Rough figures, taken from calculations and perturbed at random.

Turning to migration of the Co<sub>Ag</sub>–V<sub>Ag</sub> pair in fcc Ag, the approximate DFT (r2SCAN) highest transition state energy for dopant hopping amounts to about 0.85 eV.
Estimated transition level ε(+/0) measured from the VBM for the V<sub>O</sub>–V<sub>Mg</sub> complex in periclase (MgO) (approximate hybrid DFT (HSE06)): 0.70 eV.
In approximate DFT (r2SCAN), the metastable transition level ε(+/0) measured from the VBM associated with the Zn<sub>Ga</sub>–C<sub>N</sub> complex in α-GaN is about -0.41 eV.
The approximate r²SCAN+rVV10 with HSE06 band edges value of the barrier height Φ<sub>Bp</sub> for As<sub>2</sub>Te<sub>3</sub>(100) with a CuAl<sub>2</sub>(110) overlayer (remark: this method failed a lab check: a barrier's change between two metals on one substrate) is 0.30 eV.
For ML arsenene/NiTe<sub>2</sub>, the unrelaxed work of adhesion expected from approximate r²SCAN+rVV10 is 0.12 J/m2.
Approximate HSE06 + spin-orbit coupling | the interface of Ga<sub>0.75</sub>Al<sub>0.25</sub>N with In<sub>0.25</sub>Al<sub>0.3125</sub>Ga<sub>0.4375</sub>N, (0001) orientation, at the in-plane lattice constant of GaN | ΔE<sub>c</sub> (In<sub>0.25</sub>Al<sub>0.3125</sub>Ga<sub>0.4375</sub>N relative to Al<sub>0.25</sub>Ga<sub>0.75</sub>N) | about -0.43 eV
The approximate HSE06 + spin-orbit coupling functional places the ΔE<sub>v</sub> (Ge relative to Si<sub>0.3125</sub>Ge<sub>0.6875</sub>) for the interface of Ge with Ge<sub>0.6875</sub>Si<sub>0.3125</sub>, (001) orientation, at the in-plane lattice constant of Si<sub>0.25</sub>Ge<sub>0.75</sub> at about 0.06 eV.
